Q: What does ML-r2SCAN+rVV10 give for AlInPt6 (P4/mmm, no. 123)?
A: The compression modulus is 242 GPa.

Task: estimate the ML-r2SCAN+rVV10 result for CuInMg2Se4 (Pmn21, no. 31).
Answer: compression modulus 57 GPa